Properties predicted by machine learning for possibly hypothetical materials (not first-principles results).

According to ML-r2SCAN+rVV10 with HSE06 band edges, InN(112̄0) on CaCd₂Sb₂(0001) has a valence offset (film less substrate) of -1.30 eV. According to ML-r2SCAN+rVV10, quasi-harmonic to first order, Au₂CdSiSe₄ (Pmn2₁) has a mean linear thermal expansion at 300 K by r2SCAN of 8.3 10⁻⁶/K. At the ML-r2SCAN+rVV10 level, 1L HfSe₂ on a TiS₂ electrode shows a unrelaxed work of separation of 0.24 J/m². According to ML-r²SCAN, a MoNi₃/c-BN(001) Schottky junction has an interface energy of 4.19 J/m². According to ML-r²SCAN, YSc2N3 (Immm) has an estimated band gap of 0.35 eV. At the ML-r²SCAN level, a-Si–Ba–O–N (29.9 at.% Si, 10.5 at.% Ba, 38.1 at.% O and 21.5 at.% N) (remark: a learned potential made the glass) shows a static dielectric constant of 9.1. According to ML-r²SCAN, a Ca₂Pt₂Ag(001) slab (Immm) has a surface energy of 0.91 J/m². According to ML-r2SCAN with HSE06 band edges, Zr2Ga on ZnO(000-1) (remark: this method failed a lab check) has an electron barrier of -0.01 eV. According to ML-r²SCAN, BaSr₂AlO₄F (I4/mcm) has a hole mass of 2.22 m_e. According to ML-r²SCAN, Pd3P on Ge(001) has an interface energy of 0.39 J/m². According to ML-r2SCAN+rVV10 with HSE06 band edges, the Dy_Mg defect in BaMg₂Sb₂ (P3̄m1) (remark: further charges may be stable; 4f levels left out) has a transition level above valence band (+1/0) of 1.34 eV. According to ML-r2SCAN+rVV10 with HSE06 band edges, Zn(0001) in contact with Mg-terminated cubic perovskite-structured KMgF₃(001) has an electron barrier of 4.55 eV. At the ML-r2SCAN with HSE06 band edges level, a PdSn/Si(110) Schottky junction (remark: this method failed a lab check) shows an electron barrier of 0.63 eV. According to ML-r2SCAN with hybrid band edges, a-Si₂Nd₂O₇ on top of 4H-SiC (remark: a learned potential made the glass; this method failed a lab check; 4f levels left out) has an electron barrier of 1.64 eV. According to ML-r2SCAN+rVV10 with HSE06 band edges, P63/mmc Hf(10-11) on F-43m InAs(110) (remark: this method failed a lab check) has an electron barrier of -0.42 eV. At the ML-HSE06 + SOC level, Si0.8125Ge0.1875/Si0.71875Ge0.28125 on Si0.75Ge0.25(001) (remark: this method failed a lab check) shows an electron barrier from the first layer into the second of 0.07 eV.